The numbers that follow are not calculations or measurements: all are machine-learned estimates of what the specified method would give. Some random noise has been added.

The value we adopt for the ML-DFT-HSE06 E_bind for neutral defects (positive = bound) of P on Sb's site next to interstitial N in zinc-blende GaSb (F-43m) is 0.75 eV.
As for a defect pair of vanadium substituting for Al and P substituting for Al in rhombohedral LaAlO3, the binding energy (positive means attraction) for neutral pair from neutral constituents with ML-DFT-HSE06 comes out at 0.45 eV.
We report the ML-DFT-HSE06 binding energy for neutral pair from neutral constituents (positive = bound) for a pair made of Cd on the In site and a vacant Ga site in InGaZnO4 (P2/m, #10, ordered mixed crystal) as -0.2 eV.
Going by ML-DFT-HSE06, the E_bind for neutral pair from neutral constituents (isolated defects minus complex) for Bi on O's site next to Bi on Sn's site in alpha-SnO (P4/nmm) should be 0.5 eV.
